Estimates, from a fitted model

# ML-estimated C_44 [GPa]
Cs4NaHgBr7 | 4.61
SmB3P4 | 78
Tl3Pt4 | 40.8
Pb0.96Sn0.04 | 14.8
Cr3Sn | 72
CrCo3 | 164
ZnSi2 | 42.3
Ag3PSe3 | 10.4
MnFeCu2 | 96
Sr2Ti0.16Ru0.84O4 | 60
K4NaPrSi2F16 | 14.5
ordered Cs0.5Rb0.5Cl | 5.6
KRhF4 | 26.5
B0.01C0.99 | 494
TaSnTe2 | 8.8
rhombohedral GdIn9Ni3 (R32) | 37.5
Tb0.75Er0.25 | 23.3
Ta0.904Mo0.096 | 78
Si0.0025N0.9975 | 0.418
Ta0.9Sn0.1 | 80
RbNbMoO6 | 26.3
K2ZnO2 | 14.6
Mn0.6Sc0.4 | 53
tetragonal RbCo3 (I4/mcm) | 12.4
ZrTiV | 29.4
Rb2HgS2 | 6.0
Mg0.14Fe0.86O | 57
SrRu2 | 34.6
AgLaO2 | 9.6
TiSn | 55
GaSi2 | 44.6
PbMg0.5Ta0.5O3 | 82